{"compound": "niobium(110) on lithium niobate (11−20) (lithium niobate structure)", "method": "ML-r²SCAN+rVV10", "remark": "this method failed a lab check", "ideal work of separation (W_sep) [J m-2]": 2.51}
{"compound": "hexagonal Al5C3N(0001)/monoclinic praseodymium niobate (010) interface", "method": "ML-r²SCAN+rVV10 with HSE06 band edges", "remark": "4f levels left out", "ΔEv (Al5C3N relative to PrNbO4) [eV]": 3.57}
{"compound": "Sr5(BiO3)3F", "space_group": "Pnma", "method": "ML-hybrid DFT (HSE06)", "predicted band-gap energy [eV]": 3.85}
{"compound": "Lu2SeS2", "space_group": "P3121", "method": "ML-r²SCAN+rVV10", "shear modulus [GPa]": 34.8}
{"compound": "Ag(Br) alloy at 750 K", "method": "ML-DFT (r2SCAN)", "free energy change per solute atom on segregation from the bulk to grain boundaries [eV]": -0.50}
{"compound": "zirconium titanate", "space_group": "P2/c", "system": "vanadium incorporated on the Ti sublattice, in the growth that favours it most", "method": "ML-r²SCAN with HSE06 band edges", "remark": "further charges may be stable", "formation energy ΔEf with the Fermi level at the center of the bandgap [eV]": -0.04}
{"compound": "film of Ti3W on a-HfO2", "method": "ML-DFT (r2SCAN)", "remark": "a learned potential made the glass", "ideal work of separation with unrelaxed surfaces [J m-2]": 3.85}
{"compound": "TiRhBi", "space_group": "Pmc21", "method": "ML-DFT (r2SCAN)", "remark": "without LO-TO splitting", "top zone-centre optical mode [cm⁻¹]": 236}